Neural-network predictions (not calculations):

We ran ML-r2SCAN and r2SCAN+rVV10 on triclinic C3H11NO7P2Zn [P-1, no. 2] and found that its electronic dielectric constant is 2.52.
We ran ML-r2SCAN and r2SCAN+rVV10 on Sc2SeS2 [Cm] and found that its electronic dielectric constant is 7.55.